# Learned estimates of DFT results for real and hypothetical materials (not first-principles results)

## Sr5Ge3/SiGe(110) interface
ML-r2SCAN with HSE06 band edges results
remark: this method failed a lab check
hole barrier: 0.30 eV

## VIr/GaN(10-10) interface
ML-r2SCAN with HSE06 band edges results
remark: this method failed a lab check
hole barrier: 2.34 eV

## V3Sb on ZnO(000-1)
ML-r2SCAN with HSE06 band edges results
remark: this method failed a lab check
hole barrier: 2.37 eV

## ZrAg on SiGe(110)
ML-r2SCAN with HSE06 band edges results
remark: this method failed a lab check
hole barrier: 0.45 eV

## YRh/BP(001) interface
ML-r2SCAN with HSE06 band edges results
remark: this method failed a lab check
hole barrier: 1.05 eV

## TaSi2/F-terminated diamond(100) interface
ML-r2SCAN with HSE06 band edges results
remark: this method failed a lab check
hole barrier: 4.00 eV

## MnSi/AlN(10-10) interface
ML-r2SCAN with HSE06 band edges results
remark: this method failed a lab check
hole barrier: 3.17 eV

## PdCoO2/ZnO(0001) interface
ML-r2SCAN with HSE06 band edges results
remark: this method failed a lab check
hole barrier: 1.70 eV

## NiZn/Si(100) interface, with W segregated at the interface
ML-r2SCAN with HSE06 band edges results
remark: this method failed a lab check
hole barrier: 0.65 eV

## Rh3Se8/β-Ga2O3(001) interface
ML-r2SCAN with HSE06 band edges results
remark: this method failed a lab check
hole barrier: 2.64 eV

## ZrRuSi/GaAs(100) interface
ML-r2SCAN with HSE06 band edges results
remark: this method failed a lab check
hole barrier: 0.67 eV

## PtSn/diamond(111) interface
ML-r2SCAN with HSE06 band edges results
remark: this method failed a lab check
hole barrier: 1.06 eV

## TiGa3/6H-SiC(0001) interface
ML-r2SCAN with HSE06 band edges results
remark: this method failed a lab check
hole barrier: 1.96 eV

## ZrNi2Ga/H-terminated diamond(110) interface
ML-r2SCAN with HSE06 band edges results
remark: this method failed a lab check
hole barrier: 0.58 eV

## Zr5Si3/SiGe(110) interface
ML-r2SCAN with HSE06 band edges results
remark: this method failed a lab check
hole barrier: 0.48 eV

## PtAl2/6H-SiC(000-1) interface
ML-r2SCAN with HSE06 band edges results
remark: this method failed a lab check
hole barrier: 1.40 eV

## Cd on SiGe(001)
ML-r2SCAN with HSE06 band edges results
remark: this method failed a lab check
hole barrier: 0.20 eV

## Rh2Si on GaN(000-1)
ML-r2SCAN with HSE06 band edges results
remark: this method failed a lab check
hole barrier: 2.17 eV

## CrP2 on 6H-SiC(0001)
ML-r2SCAN with HSE06 band edges results
remark: this method failed a lab check
hole barrier: 2.18 eV

## Hf3Rh5/InGaP2(001) interface
ML-r2SCAN with HSE06 band edges results
remark: this method failed a lab check
hole barrier: 0.95 eV

## MgAu/c-BN(001) interface
ML-r2SCAN with HSE06 band edges results
remark: this method failed a lab check
hole barrier: 2.83 eV

## Ta3Sb/GaAs(110) interface
ML-r2SCAN with HSE06 band edges results
remark: this method failed a lab check
hole barrier: 0.66 eV

## MgRh/c-BN(110) interface
ML-r2SCAN with HSE06 band edges results
remark: this method failed a lab check
hole barrier: 3.15 eV

## Ni2Ge/4H-SiC(0001) interface
ML-r2SCAN with HSE06 band edges results
remark: this method failed a lab check
hole barrier: 1.74 eV

## YGe/AlGaN2(10-10) interface
ML-r2SCAN with HSE06 band edges results
remark: this method failed a lab check
hole barrier: 2.47 eV

## Rh3Se8/β-Ga2O3(100) interface
ML-r2SCAN with HSE06 band edges results
remark: this method failed a lab check
hole barrier: 2.87 eV

## LaZn5 on GaN(10-10)
ML-r2SCAN with HSE06 band edges results
remark: this method failed a lab check
hole barrier: 2.20 eV

## Pd5B2 on Si(001)
ML-r2SCAN with HSE06 band edges results
remark: this method failed a lab check
hole barrier: 0.52 eV

## MoIr3/ZnS(110) interface
ML-r2SCAN with HSE06 band edges results
remark: this method failed a lab check
hole barrier: 2.05 eV

## NiSi on Ge(110)
ML-r2SCAN with HSE06 band edges results
remark: this method failed a lab check
hole barrier: 0.07 eV

## Sc3In/AlN(0001) interface
ML-r2SCAN with HSE06 band edges results
remark: this method failed a lab check
hole barrier: 2.89 eV

## ZrCu5/O-terminated diamond(100) interface
ML-r2SCAN with HSE06 band edges results
remark: this method failed a lab check
hole barrier: 1.92 eV